Machine-learning estimates, not calculations

| Compound | Symmetry | Case | Functional | Remark | Result |
|---|---|---|---|---|---|
| alpha-alumina | - | Na$_{\mathrm{Al}}$–Ti$_{\mathrm{Al}}$ | ML-estimated hybrid DFT (HSE06) | shallow levels aren't counted | acceptor ionization energy (0/-1) 1.08 eV |
| HfO$_{2}$ (hafnium oxide) | No. 29 | I$_{\mathrm{O}}$–Mg$_{\mathrm{Hf}}$ | ML-hybrid DFT (HSE06) | - | binding energy E$_{b}$ for Fermi energy at mid-gap (isolated defects minus complex) 1.46 eV |
| diamond cubic silicon | - | La$_{\mathrm{Si}}$–Li$_{\mathrm{i}}$ | ML-predicted hybrid DFT (HSE06) | shallow levels aren't counted | transition level ε(+2/+1) measured down from the CBM 0.95 eV |
| wurtzite aluminum nitride | - | Ga$_{\mathrm{N}}$–Mn$_{\mathrm{Al}}$ | surrogate hybrid DFT (HSE06) | - | binding energy E$_{b}$ for (Ga$_{\mathrm{N}}$-Mn$_{\mathrm{Al}}$)$^{•••}$ from Ga$_{\mathrm{N}}^{••}$ + Mn$_{\mathrm{Al}}^{•}$ (isolated defects minus complex) 1.96 eV |
| 4H-silicon carbide | - | Cl$_{\mathrm{Si}}$–N$_{\mathrm{i}}$ | ML-predicted hybrid DFT (HSE06) | - | binding energy E$_{b}$ for (Cl$_{\mathrm{Si}}$-N$_{\mathrm{i}}$)$^{••}$ from Cl$_{\mathrm{Si}}^{••}$ + N$_{\mathrm{i}}^{×}$ (isolated defects minus complex) 2.31 eV |
| monoclinic zirconia | No. 14 | Mg$_{\mathrm{Zr}}$–W$_{\mathrm{Zr}}$ | estimated hybrid DFT (HSE06) | shallow levels aren't counted | acceptor ionization energy (0/-1) 3.4 eV |
| wurtzite gallium nitride | No. 186 | Y$_{\mathrm{Ga}}$–V$_{\mathrm{Ga}}$ | ML-estimated hybrid DFT (HSE06) | shallow levels aren't counted | transition level ε(-2/-3) measured from the VBM 2.21 eV |
| In2O3 | Ia-3 | Ga migration by the interstitial mechanism, bixbyite, charge +3 | surrogate DFT (r2SCAN) | - | migration barrier 0.95 eV |
| HfZrO$_{4}$ (HZO) | No. 7 | Ta$_{\mathrm{Hf}}$–W$_{\mathrm{Zr}}$, ordered arrangement of the alloy atoms | ML-estimated hybrid DFT (HSE06) | shallow levels aren't counted | transition level ε(+2/+1) measured from the VBM 3.41 eV |